Surrogate-model predictions

| Formula | Theory | Remark | Result |
|---|---|---|---|
| P4/mmm MnIr(112) grown on Pm-3m TmMg(100) | ML-r²SCAN+rVV10 | - | separation work 3.57 J/m² |
| Pm-3m NiAl(110) grown on Pnma HfSi(001) | ML-r²SCAN+rVV10 | - | separation work 2.69 J/m² |
| Pm-3n Nb3Au(110) grown on I4/m XeIF7(001) | ML-r²SCAN+rVV10 | this method failed a lab check: work of separation | separation work 4.83 J/m² |
| Im-3m K(110) on Ia-3 Y2O3(110) | ML-r²SCAN+rVV10 | this method failed a lab check: work of separation | separation work 0.48 J/m² |
| I41/amd TaBO4(110) on P4mm BaTiO3(210) | ML-r²SCAN+rVV10 | - | separation work 1.27 J/m² |
| Pm-3n Nb3Te(100) grown on Pnma Ca2Si(001) | ML-r²SCAN+rVV10 | this method failed a lab check: work of separation | separation work 1.78 J/m² |
| Pa-3 PdAs2(111) grown on R-3m Sb2Te2Se(0001) | ML-r²SCAN+rVV10 | this method failed a lab check: work of separation | separation work 0.77 J/m² |
| Fd-3m Pd13Te3(100) grown on I4/mmm MoSi2(001) | ML-r²SCAN+rVV10 | - | separation work 3.84 J/m² |
| P63/mmc Ti2AlC(0001) on Pm-3m YbHg(110) | ML-r²SCAN+rVV10 | - | separation work 2.78 J/m² |
| P63/mmc Ta2GaC(0001) grown on P63/mcm Nb5N6(0001) | ML-r²SCAN+rVV10 | - | separation work 2.51 J/m² |
| R-3m MgAl2Se4(0001) grown on P63/mmc TlInS2(0001) | ML-r²SCAN+rVV10 | - | separation work 0.18 J/m² |
| P4/mmm CuAu(001) grown on Fm-3m ThO2(111) | ML-r²SCAN+rVV10 | this method failed a lab check: work of separation | separation work 1.3 J/m² |
| Pm-3m Ba3SnO(100) on Pm-3m Ti3AlN(110) | ML-r²SCAN+rVV10 | - | separation work 2.05 J/m² |
| Pca21 PtGeSe(010) on I-42d AgGaSe2(101) | ML-r²SCAN+rVV10 | - | separation work 0.66 J/m² |
| F-43m BAs(111)B on F-43m BeS(111)B | ML-r²SCAN+rVV10 | - | separation work 1.66 J/m² |
| Fm-3m Al(110) on P3121 BeF2(10-11) | ML-r²SCAN+rVV10 | this method failed a lab check: work of separation | separation work 0.64 J/m² |
| Fm-3m Pt(111) grown on Pm-3m ErMg(111) | ML-r²SCAN+rVV10 | - | separation work 4.83 J/m² |
| C2/m TaSb2(10-1) grown on Pnma PbCl2(001) | ML-r²SCAN+rVV10 | this method failed a lab check: work of separation | separation work 0.34 J/m² |
| Fm-3m YSe(100) grown on P63/mmc Ti(0001) | ML-r²SCAN+rVV10 | - | separation work 2.1 J/m² |
| Fm-3m LaMg3(110) grown on Pnma ScAlO3(001) | ML-r²SCAN+rVV10 | this method failed a lab check: work of separation | separation work 1.83 J/m² |
| Fm-3m Pd(111) on Cmcm Hf3AlN(001) | ML-r²SCAN+rVV10 | - | separation work 4.84 J/m² |
| P4mm PbTiO3(100) on Fm-3m PbS(110) | ML-r²SCAN+rVV10 | - | separation work 0.8 J/m² |
| R-3m Pt3Te4(0001) grown on P213 PtAl(110) | ML-r²SCAN+rVV10 | - | separation work 1.38 J/m² |
| R-3m HgIn(11-20) grown on F-43m NbFeSb(100) | ML-r²SCAN+rVV10 | this method failed a lab check: work of separation | separation work 1.85 J/m² |
| NiAl(110) on PdSi(111) (MnP structure) | ML-r²SCAN+rVV10 | this method has passed no lab check, and failed one on pairs that react | ideal work of separation (W_sep) 2.49 J/m² |
| Pm-3m SrHg(111) grown on P-3m1 CaMg2Sb2(0001) | ML-r²SCAN+rVV10 | this method failed a lab check: work of separation | separation work 0.94 J/m² |
| P21/c MoO2(100) on Fddd Ag2SO4(001) | ML-r²SCAN+rVV10 | this method failed a lab check: work of separation | separation work 1.85 J/m² |
| Pm-3m LaAlO3(100) grown on Pnma CaTiO3(010) | ML-r²SCAN+rVV10 | - | separation work 2.89 J/m² |
| Pnma SrHfO3(001) grown on P-4m2 Ga2AsP(100) [zincblende (110)] | ML-r²SCAN+rVV10 | - | separation work 1.27 J/m² |
| I4/mmm SrGa4(101) on P63/mmc Sm(0001) | ML-r²SCAN+rVV10 | - | separation work 2.24 J/m² |
| R-3m Y2C(0001) grown on R-3m PdCoO2(01-12) | ML-r²SCAN+rVV10 | - | separation work 4.01 J/m² |
| Fd-3m LuRh2(110) grown on P6/mmm ThIr5(10-10) | ML-r²SCAN+rVV10 | - | separation work 3.99 J/m² |